Source of all values: a machine-learned model estimating the named method's output, not calculations or measurements. Some random noise has been added.

This section concerns a pair of adjacent defects in BeO comprising P occupying one Be site and the Sc_i defect, whose association energy (energy released on pairing, with all species neutral) in ML-HSE06 is 0.72 eV.
The pairing energy (isolated neutral defects minus neutral pair, positive if bound) that ML-HSE06 assigns to the nearest-neighbour pair of one Pd atom in an interstitial position and Ru at an interstitial site in Si (Fd-3m) is about 1.2 eV.
Result for B at an interstitial site next to As on the O sublattice in fluorite CeO2, ML-HSE06 level, neutral complex binding energy: about 2.0 eV.
We report the ML-r2SCAN interface segregation energy (lowest-energy interface site minus semiconductor bulk site) for one W atom in an interstitial position at the interface that Si(110) forms with Nb3Rh (remark: an idealized interface) as -2.67 eV.
Using ML-r2SCAN, we find that the segregation energy (minimum dopant energy over interface sites minus its energy within the semiconductor) for the Li_i defect sitting between the Zr2Cu film and the Si(111) surface (remark: an idealized interface) is -0.7 eV.
Next is a monovacancy with two C and one Bi substituted in its first shell in Si (Fd-3m), where ML-HSE06 puts the vacancy-dopant cluster binding energy (amount by which the neutral cluster lies below all its isolated neutral parts) at 3.15 eV.
The work of adhesion (energy per area to part the interface into relaxed surfaces, leaving the impurity where the energy is lower) obtained with ML-r2SCAN+rVV10 for CoAl(110) deposited over 7.1e14 H atoms per square centimetre on Hf-ended aluminium diboride-type HfB2(0001) (remark: this method has passed no lab check, and failed one on pairs that react) is 3.22 J/m².
The binding energy (neutral pair relative to its separate neutral parts, positive if bound) that ML-HSE06 assigns to a defect pair in SiGe (F-43m) with the Cd_Ge substitutional defect next to a single Cd atom replacing Si is 1.4 eV.
With exchange and correlation described by ML-r2SCAN+rVV10, the film-substrate work of separation (including relaxation, with the impurity remaining on the surface where it is more stable) for a film of Sn(100) on zircon-type ZrSiO4(100) with 1.0e15 B atoms per square centimetre at the interface (remark: this method failed a lab check: a work of adhesion's change between two substrates) is about 0.9 J/m².
For a system consisting of an interstitial S atom next to one Cu atom in an interstitial position in Ga2O3 (C2/m), the ML-HSE06 pair binding energy (energy of the isolated neutral defects minus that of the neutral pair) is about 1.7 eV.
At the ML-r2SCAN level, the segregation energy (final minus initial energy as the dopant leaves the semiconductor interior for the best interface site) for Bi occupying one Si site at the interface that Si(110) forms with RhO2 (relaxed from COD 1538934) (remark: an idealized interface) is -2.3 eV.
The pair dissociation energy (energy needed to split the neutral pair into isolated neutral defects) obtained with ML-HSE06 for interstitial O with Sb substituting for Si as its nearest neighbour in SiGe (F-43m) is 0.84 eV.
According to ML-r2SCAN, the relaxed separation energy per unit area for an overlayer of NiAl(110) on fluorite-type CoSi2(111) with 1.0e15 Cl atoms per square centimetre at the buried interface (remark: not checked against measurements) equals 0.3 J/m2.
Result for SiGe, ordered as zinc blende (the real alloy is random) containing Au occupying one Si site and one Cu atom in place of a host Ge atom as nearest neighbours, ML-HSE06 level, neutral complex binding energy: 0.9 eV.
ML-HSE06 puts the binding energy (energy released when two neutral defects form a neutral pair) for the Hf_Si substitutional defect and one O atom in an interstitial position side by side in silicon at 1.01 eV.
The ML-HSE06 result for the neutral-pair binding energy (positive when the pair is more stable than its separate neutral parts) of the first-neighbour pair formed by a single N atom replacing Si and one Zn atom in place of a host Si atom in silicon is 2.3 eV.
